Machine-learning estimates for possibly hypothetical materials (not first-principles results)

| Crystal | Symmetry | System | Method | Remark | Result |
|---|---|---|---|---|---|
| Sr5V3O12F | P63/m | interstitial H, in the growth that favours it most | ML-r2SCAN with HSE06 band edges | further charges may be stable | defect formation energy at mid-gap 0.5 eV |
| Co<sub>3</sub>Ir<sub>2</sub> intermetallic | C2/m, monoclinic | - | ML-DFT-r2SCAN | - | ρ(300 K) 20 uOhm cm |
| amorphous Zn<sub>0.78</sub>Si<sub>0.22</sub>O<sub>0.997</sub>N<sub>0.149</sub> | - | - | ML-r2SCAN+rVV10 | a learned potential made the glass | E<sub>form</sub> -1.8 eV atom⁻¹ |
| β-Ga<sub>0.5</sub>Al<sub>1.5</sub>O<sub>3</sub>–β-Al<sub>0.25</sub>In<sub>0.5</sub>Ga<sub>1.25</sub>O<sub>3</sub> heterointerface, strained to β-Ga<sub>2</sub>O<sub>3</sub> (001) | - | - | an ML model of a dielectric-dependent hybrid with spin–orbit coupling | this method failed a lab check | valence-band edge of β-Al<sub>1.5</sub>Ga<sub>0.5</sub>O<sub>3</sub> above that of β-Al<sub>0.25</sub>In<sub>0.5</sub>Ga<sub>1.25</sub>O<sub>3</sub> -0.5 eV |
| Hf<sub>12</sub>O<sub>23</sub> (hafnium oxide) | Cm, monoclinic | - | ML-DFT-r2SCAN | - | static k value 29 |
| amorphous (GeO<sub>2</sub>)<sub>0.535</sub>(Nb<sub>2</sub>O<sub>5</sub>)<sub>0.163</sub>(TiO<sub>2</sub>)<sub>0.198</sub>(HfO<sub>2</sub>)<sub>0.105</sub> | - | - | ML-DFT-r2SCAN | a learned potential made the glass | static relative permittivity ε<sub>r</sub> 12 |
| Cd<sub>0.625</sub>Hg<sub>0.375</sub>S–Hg<sub>0.125</sub>Zn<sub>0.25</sub>Cd<sub>0.625</sub>S<sub>0.875</sub>Te<sub>0.125</sub> heterointerface, strained to MgSe<sub>0.875</sub>Te<sub>0.125</sub> (001) | - | - | ML-HSE06 with spin–orbit coupling | this method failed a lab check | conduction-band edge of Hg<sub>0.125</sub>Zn<sub>0.25</sub>Cd<sub>0.625</sub>S<sub>0.875</sub>Te<sub>0.125</sub> above that of Hg<sub>0.375</sub>Cd<sub>0.625</sub>S 0.4 eV |
| YSc2Mn6ZnN2 | P4/mmm | - | ML-DFT-r2SCAN | - | incompressibility 96 GPa |
| 1L MoTe<sub>2</sub>–a-BAlO<sub>3</sub> interface | - | - | ML-r2SCAN with hybrid band edges | a learned potential made the glass; this method failed a lab check | conduction band discontinuity (BAlO<sub>3</sub> minus MoTe<sub>2</sub>) 2.2 eV |
| TlAsO3 | Pnma | - | ML-r2SCAN+U | - | incompressibility 25 GPa |
| BeS<sub>2</sub>O<sub>7</sub> | P-42<sub>1</sub>m, tetragonal | - | ML-DFT-r2SCAN | - | hole effective mass 9 m0 |
| cubic CdSe(110)/cubic C(100) interface, fit 3 | - | - | ML-r2SCAN+rVV10 with HSE06 band edges | - | valence-band edge of CdSe above that of C -0.2 eV |
| amorphous Ga<sub>16</sub>Sn<sub>10</sub>Sb<sub>35</sub>S<sub>39</sub> | - | - | ML-DFT-HSE06 | a learned potential made the glass | predicted E<sub>g</sub> excluding tail states 1.6 eV |
| amorphous C<sub>94</sub>H<sub>6</sub> (mass density 2.189 g cm⁻³) | - | - | ML-r2SCAN+rVV10 | a learned potential made the glass | Young modulus 259 GPa |
| crystalline ZrAlN<sub>2</sub> on top of a-Al<sub>2</sub>O<sub>3</sub>, interfacial oxygen 7 nm⁻² | - | - | ML-DFT-r2SCAN | a learned potential made the glass; this method failed a lab check | metal gate effective work function 5.3 eV |
| NiLaPd<sub>2</sub>Sb<sub>2</sub> (nickel lanthanum palladium antimonide) | Pmmm, orthorhombic | - | ML-r2SCAN+rVV10 | - | shear modulus μ 36 GPa |